Neural-network predictions for possibly hypothetical materials (not calculations)

[ML-r2SCAN+rVV10] Sr2RhPdBi4 [Amm2]: rigidity modulus = 19.6 GPa
[ML-r2SCAN] Sc2NiPtAl4 [Amm2]: heat of formation = -0.85 eV/atom
[ML-RPBE] N3 Ru1 Zr5(112) surface [No. 123]: ΔE_CO* (RPBE) = -2.35 eV
[ML-r2SCAN] amorphous Si0.64Al0.3B0.06O0.68N0.76 (remark: a learned potential made the glass): dielectric constant κ (static) = 7.47
[ML-r2SCAN] C1 P1 Sc4 Se2 [No. 10]: heat of formation = -1.61 eV/atom
[ML-r2SCAN] amorphous Ge28S51Te21 (remark: a learned potential made the glass): dielectric constant κ (static) = 8.9
[ML-HSE06] Ag1 Al1 Mg2 Se4 [No. 121], N replacing Se (remark: further charges may be stable): (−/0) thermodynamic transition level above the valence band edge = 0.53 eV
[ML-r2SCAN+D3] amorphous Te75Se14Ge11 (remark: a learned potential made the glass): energy of formation = 0.07 eV/atom
[ML-r2SCAN and r2SCAN+rVV10] Sb1 Sc1 Se3 [No. 15]: low-frequency dielectric constant = 26.3
[ML-HSE06+SOC] In0.25Ga0.75As/GaP0.25Sb0.75 on GaAs(001) (remark: this method failed a lab check): CBO (GaP0.25Sb0.75 relative to In0.25Ga0.75As) = 0.45 eV
[ML-r2SCAN+rVV10] Y4BiSb2Se [P2/m]: plasma energy ħω_p = 3.61 eV
[ML-r2SCAN+rVV10 with HSE06 band edges] monolayer h-BN on Co(0001) (remark: this method failed a lab check): n-type SBH = 2.11 eV
[ML-r2SCAN] As1 S1 Sc2 [No. 129]: rigidity modulus = 66 GPa
[ML-r2SCAN+rVV10] Ge1 S2 [No. 119] (remark: without LO-TO splitting): highest Γ-point phonon frequency = 427 cm^-1
[ML-r2SCAN] Ag3 Pd6 Sb1(10-2) surface [No. 11]: E_surf = 1.20 J/m2
[ML-r2SCAN+rVV10 with HSE06 band edges] P4/mmm TaRu(111) on P63/mmc GaSe(0001) (remark: this method failed a lab check): n-type SBH = 0.85 eV
[ML-r2SCAN+D4] Cu1 Ho3 Se7 Si1 [No. 173], neutral Se-site vacancy, Se-rich chemical potentials: ΔE_f = 2.64 eV
[an ML model of a dielectric-dependent hybrid+SOC] β-(InxGa1−x)2O3 (x = 0.125)/β-Al1.25In0.5Ga0.25O3, strained to β-Ga2O3 (−201) (remark: this method failed a lab check): VBO (β-In0.25Ga1.75O3 relative to β-Al1.25In0.5Ga0.25O3) = 0.05 eV
[ML-r2SCAN+D4] Ru1 Se2 [No. 164]: rigidity modulus = 35.9 GPa
[ML-r2SCAN] largely disordered HfPb on amorphous HfO2 (remark: a learned potential made the glass; this method failed a lab check): effective work function = 3.54 eV
[ML-r2SCAN] Te impurity in Ni at T = 900 K: segregation free energy at grain boundaries (ΔF_seg) = -0.91 eV
[ML-r2SCAN+U, with HSE06's ε∞] Cu4 Fe3 O16 Pb3 Sb2 [No. 1]: low-frequency dielectric constant = 26.7
[ML-r2SCAN] Ir3 V1 Y2 [No. 47]: plasma energy ħω_p = 3.55 eV
[ML-r2SCAN with HSE06 band edges] Cu1 Ga1 S1 Se1 [No. 24], O replacing Se (remark: further charges may be stable): (−/0) thermodynamic transition level above the valence band edge = 1.73 eV
[ML-r2SCAN] Al2 Ge2 Sr1 [No. 164], neutral Sr-site vacancy, Sr-rich chemical potentials: ΔE_f = 3.21 eV
[ML-r2SCAN] B4 Ir3 Pd9 Sm4(11-20) surface [No. 160]: work function Φ = 3.80 eV
[ML-r2SCAN] Hf2 O6 Te1 [No. 139]: rigidity modulus = 80 GPa
[ML-r2SCAN] Co3 Ga9 La2 [No. 63]: heat of formation = -0.42 eV/atom
[ML-r2SCAN] Br2 Hf1 O1(010) surface [No. 71], from the bulk band edges: ionization potential = 7.06 eV
[ML-r2SCAN+rVV10] Al1 As8 In7(30-2) surface [No. 5]: E_surf = 0.75 J/m2
[ML-r2SCAN+rVV10 with HSE06 band edges] cubic Rb2O(100)/hexagonal GaN(11-20) junction: VBO (Rb2O relative to GaN) = 2.27 eV
[ML-r2SCAN] Mo3Si on BAs(110): specific interface energy γ_i = 1.78 J/m2